Machine-learning estimates, not calculations

Formula	Functional	Remark	Work per unit area to separate the interface into two free surfaces [J m⁻²]
Ti₂N(210) (P4₂/mnm)/CuInO₂(01-12) (R-3m) interface	ML-r2SCAN+rVV10	this method failed a lab check: work of separation	2.9
PdHg(110) (P4/mmm)/Cr₅B₃(112) (I4/mcm) interface	ML-r2SCAN+rVV10	-	2.91
Ti₂O₃(0001) (R-3c)/Ti₂AlN(0001) (P6₃/mmc) interface	ML-r2SCAN+rVV10	-	3.19
TiRu(111) (Pm-3m)/CoGa₃(111) (P4₂/mnm) interface	ML-r2SCAN+rVV10	-	4.33